Calculated results with some random noise added

Crystal & Symmetry & System & Method & Remark & Result \\
\hline
monoclinic Ga$_{2}$O$_{3}$ & - & Be–Ti defect pair (Be$_{\mathrm{Ga}}$–Ti$_{\mathrm{Ga}}$) & approximate hybrid DFT (HSE06) & - & transition level below conduction band (0/-1) 0.32 eV \\
HfO2 & Pca21 & vacancy of Hf next to interstitial H & approximate hybrid DFT (HSE06) & - & transition level below conduction band (-1/-3) 4.12 eV \\
4H-SiC & - & As–Si defect pair (As$_{\mathrm{Si}}$–Si$_{\mathrm{C}}$) & approximate hybrid DFT (HSE06) & As_Si–Si_C(+1) can rearrange into a lower defect; As_Si–Si_C can rearrange into a lower defect & transition level below conduction band (+1/-1) 0 eV \\
wurtzite ZnO & P6$_{3}$mc, No. 186 & N–Na defect pair (N$_{\mathrm{O}}$–Na$_{\mathrm{Zn}}$) & approximate hybrid DFT (HSE06) & at or just beyond a band edge in HSE06 & transition level below conduction band (-1/-2) -0.31 eV \\
bromellite (BeO) & - & F–H defect pair (F$_{\mathrm{O}}$–H$_{\mathrm{i}}$) & approximate hybrid DFT (HSE06) & some electrons of F_O–H_i(-4) may be the host's own; F_O–H_i(-4) may not be converged & transition level below conduction band (-2/-4) 0.76 eV \\